Machine-learning estimates for real and hypothetical materials (not simulated directly):

monoclinic KRb2NaCr2O8 [P21/m, No. 11] was studied in ML-DFT-r2SCAN, where its mass density equals 3.25 g/cm^3. orthorhombic Na2W2O7 [Imma, No. 74] was studied in ML-DFT-r2SCAN, where its electron effective mass including polaronic renormalisation equals 2.53 m_e.